Surrogate-model predictions

diamond cubic Si, silver in place of one silicon atom paired with phosphorus in place of one silicon atom by surrogate HSE06 -> energy released by the reaction Ag_Si(-2) + P_Si(+1) → Ag_Si–P_Si(-1) 1.43 eV
monoclinic HfO2, La on Hf's site next to interstitial O by surrogate HSE06 -> stabilization energy of the pair in La_Hf(-1) + O_i(+2) → La_Hf–O_i(+1) 1.25 eV
4H-SiC (P63mc), interstitial Mn next to interstitial O by ML-predicted HSE06 -> binding energy (positive if they attract) (Fermi level at the valence band's top) 0.94 eV
cubic GaAs, Sr substituting for Ga paired with Zr replacing a Ga atom by surrogate HSE06 -> equilibrium binding energy at mid-gap 0.32 eV
bixbyite In2O3, S on the O site paired with a V_In vacancy by ML-predicted HSE06 -> complex binding energy with E_F at the conduction band's bottom 2.1 eV
α-Al2O3, complex of substitutional Mg on the Al site and the Re_Al substitutional defect at nearest-neighbour separation by surrogate HSE06 -> binding energy (attraction positive) for Mg_Al(-1) + Re_Al(+4) → Mg_Al–Re_Al(+3) 1.69 eV
zinc-blende ZnS, one I atom in place of a host S atom and one B atom in place of a host Zn atom on neighbouring sites by surrogate HSE06 -> binding energy associated with B_Zn(-1) + I_S(+1) → B_Zn–I_S(0) 1.34 eV
tetragonal SrTiO3 (I4/mcm), interstitial F atom next to interstitial Cr by ML-HSE06 -> binding energy of the complex formed via Cr_i(+1) + F_i(-1) → Cr_i–F_i(0) 0.21 eV